# Values estimated by a neural network for known or invented materials (not simulated directly)

## AgHg$_{2}$BS$_{4}$ in No. 31, Fe substitutional on S (FeS)
an ML model of the study of a defect (r2SCAN, against HSE06's band edges) results
remark: further charges may be stable
defect formation energy E$_{f}$ (E$_{F}$ at midgap, most favorable chemical potentials): 1.69 eV

## Y$_{2}$Si$_{2}$O$_{7}$ in No. 14, O monovacancy (VO), growth conditions giving the lowest defect formation energy
ML-r2SCAN with HSE06 band edges results
remark: further charges may be stable
defect formation energy at mid-gap: 0.96 eV

## RaZnO2 in P3121, interstitial Zn, in the growth that favours it most
ML-r2SCAN with HSE06 band edges results
remark: further charges may be stable
defect formation energy at mid-gap: 1.18 eV

## BaZrF6 in Cmme, Eu on Ba's site, in the growth that favours it most
ML-r2SCAN with HSE06 band edges results
remark: further charges may be stable
defect formation energy at mid-gap: -0.53 eV

## Li2BeF4 in Pnma, Li on F's site, in the growth that favours it most
ML-r2SCAN with HSE06 band edges results
remark: further charges may be stable
defect formation energy at mid-gap: 0.32 eV

## double perovskite Ba$_{2}$CaTeO$_{6}$, P substitutional on Te (PTe), growth conditions giving the lowest defect formation energy
ML-r2SCAN with HSE06 band edges results
remark: further charges may be stable
defect formation energy at mid-gap: 1.78 eV

## ErSbTe$_{3}$ in No. 10, native Er interstitial (Er$_\text{i}$), growth conditions giving the lowest defect formation energy
ML-r2SCAN+rVV10 with HSE06 band edges results
remark: further charges may be stable
defect formation energy at mid-gap: 2.48 eV

## NdYSc2O6 in Pmn21, Hg on Nd's site
an ML model of the study of a defect (r2SCAN, against HSE06's band edges, with one trapped carrier's self-interaction removed) results
remark: further charges may be stable
defect formation energy E$_{f}$ (E$_{F}$ at midgap, most favorable chemical potentials): 0.32 eV

## CdZnS$_{2}$ in No. 33, Tb substitutional on Cd (TbCd), growth conditions giving the lowest defect formation energy
ML-r2SCAN with HSE06 band edges results
remark: further charges may be stable
defect formation energy at mid-gap: 0.51 eV

## InAlSb$_{2}$ in No. 160, Sc substitutional on Al (ScAl), growth conditions giving the lowest defect formation energy
ML-r2SCAN+rVV10 with HSE06 band edges results
remark: further charges may be stable
defect formation energy at mid-gap: 1.21 eV

## MgZn4O5 in I4/m, Si on Zn's site, in the growth that favours it most
ML-r2SCAN with HSE06 band edges results
remark: further charges may be stable
defect formation energy at mid-gap: -0.72 eV

## SrCuSbOSe$_{2}$ in No. 11, Cu monovacancy (VCu), growth conditions giving the lowest defect formation energy
ML-r2SCAN with HSE06 band edges results
remark: further charges may be stable
defect formation energy at mid-gap: -0.16 eV